Machine-learning estimates, not calculations

NiGe(001)/YGe3(021) / estimated r2SCAN+rVV10 / W_sep: 1.8 J m⁻²
Hf(10-11)/NbRu(110) / estimated r2SCAN+rVV10 / W_sep: 4.7 J m⁻²
LuTaO4(11-1)/InTaO4(010) / estimated r2SCAN+rVV10 / W_sep: 0.9 J m⁻²
HfRu(111)/VH2(111) / estimated r2SCAN+rVV10 / W_sep: 3.3 J m⁻²
AgMg(110)/Ti-ended Mn5Si3-type Ti5Si3(0001) / estimated r2SCAN+rVV10 (remark: this method has passed no lab check, and failed one on pairs that react) / W_sep: 2.3 J m⁻²
CaZn2As2(10-11)/TlBiS2(10-11) / estimated r2SCAN+rVV10 / W_sep: 0.7 J m⁻²
R-3 BiI3(01-12) on R-3m Bi2Te2Se(0001) / estimated r2SCAN+rVV10 / W_sep: 0.2 J m⁻²
NiMnSb(100)/Ag2BaGeS4(001) / estimated r2SCAN+rVV10 (remark: this method failed a lab check: work of separation) / W_sep: 1.5 J m⁻²
ThN(100)/Ta3Al2C(100) / estimated r2SCAN+rVV10 / W_sep: 2.8 J m⁻²
Pm-3m TmTl(111) on C2/m TaAs2(10-1) / estimated r2SCAN+rVV10 / W_sep: 2.2 J m⁻²
Cs(111)/Au(111) / estimated r2SCAN+rVV10 / W_sep: 1.2 J m⁻²
Pd(100)/Zr3Te(110) / estimated r2SCAN+rVV10 / W_sep: 5.2 J m⁻²